Rough figures, taken from calculations and perturbed at random

Within approximate HSE06, one K atom in an interstitial position in the first coordination shell of Ge occupying one Si site in α-quartz SiO2 is found to have a binding energy (positive if they attract) (Fermi level at the valence band's top) of 0.21 eV.